Within ML-HSE06, monoclinic K$_5$LiIn$_2$NHS$_5$ (No. 9) is found to have an electronic permittivity of 3.52.

Within ML-HSE06, NaLuO2 (R-3m) (remark: without LO-TO splitting) is found to have a highest zone-center phonon frequency of 515 cm⁻¹.

Oxygen vacancy diffusion in monoclinic BaZnAs$_2$O$_7$ (No. 14) (path: the easiest) was studied in ML-r²SCAN+rVV10 on a learned potential's paths, where its migration barrier equals 0.69 eV.

Within ML-r2SCAN, Li4Ga3C3O12Cl (P-43n) (at 300 K) is found to have an isotopically pure lattice thermal conductivity of 4.5 W/(m K).

rhombohedral La-Au compound La$_3$Au$_2$(01$\bar{1}$2) surface (No. 166) was studied in ML-r2SCAN, where its work function equals 2.72 eV.

Within ML-r2SCAN, amorphous Si86Sr14 oxynitride with 58% N (remark: a learned potential made the glass) is found to have a static dielectric constant of 8.2.

Within ML-HSE06, a phosphorus vacancy in orthorhombic IrPSe (No. 61) (remark: further charges may be stable) is found to have a transition level above valence band (0/-1) of 1.39 eV.

Oxygen-site nitrogen in orthorhombic potassium triniobate (No. 63) was studied in ML-r²SCAN with HSE06 band edges (remark: further charges may be stable), where its transition level above valence band (0/-1) equals 1.50 eV.

Within ML-r²SCAN with HSE06's shift, amorphous Hf43Si24Ta22Al11 oxide (remark: a learned potential made the glass; this method failed a lab check) is found to have a predicted Tauc gap of 5.14 eV.

orthorhombic Cs$_8$Si$_8$Sn$_7$Ge$_9$P$_{24}$ (No. 40) was studied in ML-r²SCAN+rVV10, where its mean electron effective mass equals 0.60 electron masses.

monoclinic Cs$_2$MgSeS$_3$ (No. 4) was studied in ML-r²SCAN and r²SCAN+rVV10, where its electronic permittivity equals 3.73.

monoclinic Cs$_3$GeOF$_5$ (No. 4) was studied in ML-r2SCAN, where its electronic permittivity by r2SCAN equals 2.23.

Within ML-r²SCAN+rVV10, amorphous In22Si8Te70 (remark: a learned potential made the glass) is found to have a formation energy of -0.15 eV/atom.

amorphous S19Se81 was studied in ML-r²SCAN with HSE06's shift (remark: a learned potential made the glass; this method failed a lab check), where its predicted Tauc gap equals 1.59 eV.

Within ML-r2SCAN, orthorhombic NaLiScInO$_4$(201) surface (No. 65) (from the bulk band edges) is found to have an ionization potential of 5.45 eV.

Bi migration by the vacancy mechanism in BiYO3 (Pbcm) (charge: 3, path: the easiest) was studied in ML-HSE06 on a learned potential's paths, where its migration barrier equals 1.98 eV.

A tungsten vacancy in hexagonal MoPb$_2$W$_7$S$_{22}$ (molybdenum lead tungsten sulfide) (No. 187) was studied in ML-HSE06 (remark: further charges may be stable), where its transition level above valence band (+1/0) equals 0.07 eV.

Within ML-r2SCAN, tetragonal SrRhPdSi$_2$ (strontium rhodium palladium silicide) (No. 119) is found to have a predicted band gap of 0.00 eV.

Pt3As2S8 (P-3m1) (at 300 K) was studied in ML-r²SCAN+rVV10, where its isotopically pure lattice thermal conductivity equals 3.09 W/(m K).

hexagonal GaSi$_4$N$_3$(10$\bar{1}$0) surface (No. 194) was studied in an ML model of the study of adsorption in HSE06+D4 (starting from r²SCAN's structures), where its adsorption energy of H2O by HSE06+D4 equals -1.06 eV.

Within ML-r2SCAN, a neutral Br vacancy in K2Al2Ge3BrN7 (C2) (Br-rich) is found to have a formation energy of 3.34 eV.

melt-quenched amorphous Fe-Si-B (22 at.% Si and 19 at.% B, balance Fe) was studied in ML-r2SCAN (remark: a learned potential made the glass; the modulus is about 15% above a fully relaxed glass's), where its Young's modulus equals 186 GPa.

AgMg(110) on SnO2-ended BaSnO3(001) (cubic perovskite structure) was studied in ML-r²SCAN+rVV10 with HSE06 band edges, where its electron barrier equals -0.44 eV.

TiS on top of H-terminated diamond(100) was studied in ML-r²SCAN with HSE06 band edges (remark: this method failed a lab check), where its electron barrier equals 4.89 eV.

Tc$_3$Mo on top of amorphous ZrO$_2$ was studied in ML-r2SCAN (remark: a learned potential made the glass; this method failed a lab check), where its effective work function equals 4.17 eV.

Within ML-r2SCAN, WB on β-Ga2O3(100) is found to have an interface energy of 2.37 J/m².

LaPt5 on diamond(001) was studied in ML-r²SCAN with HSE06 band edges (remark: this method failed a lab check), where its electron barrier equals 4.32 eV.

Within ML-RPBE, orthorhombic La-Ni-Zn compound La$_2$Ni$_5$Zn$_5$(010) surface (No. 47) is found to have an adsorption energy of O by RPBE of -1.97 eV.

Within an ML model of a dielectric-dependent hybrid + spin-orbit coupling, a PbZrO$_3$/YIn$_{0.5}$Lu$_{0.5}$O$_3$ heterostructure on a (001) SrHf$_{0.5}$Sn$_{0.5}$O$_3$ substrate (remark: this method failed a lab check) is found to have a hole barrier from the first layer into the second of 0.52 eV.

monoclinic MnO(CrO$_4$) (No. 15) was studied in ML-r²SCAN+U, where its shear modulus equals 43.3 GPa.

monoclinic Rb$_2$NaBO$_3$ (No. 5) was studied in ML-r2SCAN, where its hole mass equals 10.3 m_e.

Within ML-r²SCAN+rVV10, LaN(100)/RbTmO$_2$(10$\bar{1}$1) (remark: this method failed a lab check) is found to have a work of separation of 0.52 J/m².